Rough figures, taken from calculations and perturbed at random

Q: What does approximate HSE06 give for a complex of magnesium replacing an aluminum atom and silicon substituting for aluminum in rhombohedral LaAlO3 [R-3c]?
A: The equilibrium binding energy at the valence band's top is 0.16 eV.

Q: What does approximate HSE06 give for a single B atom replacing Si paired with the N vacancy at nearest-neighbour distance in sinoite (Si2N2O) (remark: B_Si–v_N can rearrange into a lower defect; v_N(0) can rearrange into a lower defect; v_N can rearrange into a lower defect)?
A: The binding energy (positive if they attract) (Fermi level at mid-gap) is 2.41 eV.

Q: What does approximate HSE06 give for a F_O substitution paired with substitutional Ti on the Hf sublattice in Hf0.5Zr0.5O2 in hafnia's polar orthorhombic form, with Hf and Zr in alternate (001) planes?
A: The thermodynamic 0/-1 level above the valence band is 5.26 eV.

Q: What does approximate HSE06 give for an empty N lattice site immediately neighbouring a single Sc atom replacing Ga in wurtzite GaN?
A: The +3/+2 level, VBM-referenced is 0.07 eV.

Q: What does approximate HSE06 give for the nearest-neighbour pair of the C-on-S substitution and Se substituting for S in 2H-MoS2 [P63/mmc]?
A: The binding energy (Fermi level at the valence band's top) is 0.16 eV.

Task: estimate the approximate HSE06 result for Ca on Hf's site next to Sr on Hf's site in monoclinic HfO2.
Answer: equilibrium binding energy at mid-gap -0.75 eV

Task: estimate the approximate HSE06 result for H migration by the interstitial mechanism in La2O3 [P-3m1] (hexagonal, charge -1).
Answer: kinetic barrier to long-range diffusion (within the (0 0 1) plane) 1.28 eV

Q: What does approximate HSE06 give for interstitial H and an empty Zr lattice site side by side in monoclinic ZrO2 [P21/c] (remark: the host may rearrange around v_Zr–H_i(+1); the host may rearrange around v_Zr(0); v_Zr can rearrange into a lower defect)?
A: The pair binding energy for a Fermi level at the host's own trapped hole's level is 1.07 eV.

Q: What does approximate HSE06 give for N substituting for O beside substitutional Hf on the Ga sublattice in β-Ga2O3?
A: The ε(+3/+2) − E_V is 1.24 eV.

Task: estimate the approximate HSE06 result for Mg occupying one In site directly beside one Mo atom in place of a host In atom in bixbyite In2O3.
Answer: binding energy of the pair in charge state +2 1.47 eV

Q: What does approximate r2SCAN give for mobile interstitial He with charge 0 in zircon, ZrSiO4?
A: The migration barrier (along [0 0 1]) is 0.04 eV.

Q: What does approximate HSE06 give for a Hf vacancy in hafnon (HfSiO4)?
A: The transition level below conduction band (0/-2) is 5.45 eV.

Task: estimate the approximate HSE06 result for one Na atom in an interstitial position paired with one Pt atom in place of a host Si atom at nearest-neighbour distance in silicon.
Answer: binding energy when E_F lies at the conduction band's bottom 0.6 eV

Task: estimate the approximate HSE06 result for a single O vacancy with an interstitial H atom as its nearest neighbour in C-type Sc2O3 (remark: the atom fills the vacancy).
Answer: energy of the +3/+1 transition below the conduction band bottom 3.64 eV

Q: What does approximate HSE06 give for a nearest-neighbor pair of a H atom at an interstitial site and a H interstitial in rock-salt MgO?
A: The Fermi-level-dependent binding energy at the conduction band's bottom is 0.06 eV.

Task: estimate the approximate HSE06 result for a vanadium substitutional on silicon next to interstitial carbon in 4H-carborundum [P6$_{3}$mc].
Answer: binding energy (vanadium$_\text{Si}^{+}$ + C$_\text{i}^{2+}$ ⇌ (vanadium$_\text{Si}$–C$_\text{i}$)$^{3+}$, energy released on pairing) 1.12 eV

Q: What does approximate HSE06 give for a single Na atom replacing Cd in the first coordination shell of P on the Te sublattice in zinc-blende CdTe (remark: the host may rearrange around Na_Cd–P_Te(+2); the host may rearrange around Na_Cd–P_Te(0); a lower state of Na_Cd–P_Te(0) may be missing)?
A: The E(+2/0) − E_VBM is 0.43 eV.

Q: What does approximate HSE06 give for As on Ge's site next to C on Ge's site in germanium?
A: The fixed-charge binding energy (q = +1) is -0.14 eV.

Q: What does approximate HSE06 give for interstitial In atoms with charge +3 in GeO2 (α-quartz)?
A: The migration barrier (along [0 0 1]) is 0.19 eV.

Task: estimate the approximate HSE06 result for the Be_Al substitutional defect as a nearest neighbour of Be at a site normally held by Al in w-AlN (remark: the host may rearrange around Be_Al–Be_Al(+1)).
Answer: pair binding energy (Be_Al(0) + Be_Al(0) + h⁺ → Be_Al–Be_Al(+1)) 0.95 eV

Task: estimate the approximate HSE06 result for the nearest-neighbour configuration of C on the P sublattice and Be substituting for In in zinc-blende InP [F-43m].
Answer: complex binding energy, Be_In(-1) + C_P(-1) → Be_In–C_P(-2) -0.31 eV

Task: estimate the approximate HSE06 result for Al substituting for Ti next to a Nb_Ti substitution in rutile TiO2 (remark: sensitive to the host's soft mode).
Answer: (0/-1) level measured from the valence band maximum 2.8 eV

Q: What does approximate HSE06 give for the nearest-neighbour configuration of a single Si atom replacing Al and Zr on the Al sublattice in α-Al2O3?
A: The 0/-2 level, VBM-referenced is 7.51 eV.

Task: estimate the approximate HSE06 result for N in place of one O atom paired with a H_i interstitial in cubic Y2O3.
Answer: transition level below conduction band (+4/+3) 4.59 eV

Task: estimate the approximate HSE06 result for N on O moving with a neighbouring V_O in charge state +1 in rhombohedral LiTaO3.
Answer: rate-limiting migration barrier (within the (0 0 1) plane) 1.83 eV

Task: estimate the approximate HSE06 result for a vacancy on the Sn sublattice adjacent to Sb on the Sn sublattice in rutile SnO2 [P42/mnm] (remark: Sb_Sn–v_Sn can rearrange into a lower defect).
Answer: E(-2/-3) − E_VBM 3.09 eV

Task: estimate the approximate HSE06 result for the As-on-Si substitution with As occupying one Si site as its nearest neighbour in SiGe, ordered as zinc blende (the real alloy is random) (remark: As_Si–As_Si(+2) can rearrange into a lower defect; As_Si–As_Si can rearrange into a lower defect).
Answer: stabilization energy of the pair in As_Si(+1) + As_Si(+1) → As_Si–As_Si(+2) 0.06 eV

Q: What does approximate r2SCAN give for the K interstitial [+1] in ZnO [P63mc] (wurtzite)?
A: The migration barrier (within the (0 0 1) plane) is 0.14 eV.

Task: estimate the approximate HSE06 result for magnesium in place of one silicon atom beside a Hf_Si substitution in β-Si3N4.
Answer: thermodynamic charge transition level (0/-1) from the valence band 0.18 eV

Q: What does approximate r2SCAN give for N-site O with an adjacent N vacancy in rock-salt TiN?
A: The migration energy (in all three dimensions) is 3.91 eV.

Q: What does approximate HSE06 give for sodium at a calcium site in CaF2 [Fm-3m]?
A: The location of ε(0/-1) above the valence band edge is 0.89 eV.

Task: estimate the approximate HSE06 result for the O_Se-Re_W complex in 2H-WSe2.
Answer: energy of the +1/0 transition above the valence band top 0.96 eV